Estimates for ideal, clean interfaces

When trigonal Ag2F(10-10) on hexagonal LaGa2(10-11) is calculated with surrogate r2SCAN+rVV10, the work of separation is 2.52 J/m².
We ran surrogate r2SCAN+rVV10 on hexagonal Hf(0001) on hexagonal YCu5(10-10) and found that its work of separation is 3.46 J/m².
When Fm-3m Cu(110) on Pm-3m YAg(100) is calculated with surrogate r2SCAN+rVV10, the work of separation is 3.49 J/m².
When hexagonal WC(10-10) on orthorhombic V2C(110) is calculated with surrogate r2SCAN+rVV10, the work of separation is 5.44 J/m².
When cubic TmAu(110) on triclinic HfZrO4(101) [baddeleyite (-101)] is calculated with surrogate r2SCAN+rVV10 (remark: this method failed a lab check: work of separation), the work of separation is 2.16 J/m².
When P4/mbm Hf3Si2(110) on C2/m HgCdO2(100) is calculated with surrogate r2SCAN+rVV10 (remark: this method failed a lab check: work of separation), the work of separation is 4.55 J/m².
When rhombohedral CuRhO2(01-12) on tetragonal KGa3(112) is calculated with surrogate r2SCAN+rVV10, the work of separation is 1.6 J/m².
We ran surrogate r2SCAN+rVV10 on α-Ta(110) on orthorhombic BaSiO3(001) (remark: this method failed a lab check: work of separation) and found that its work of separation is 1.22 J/m².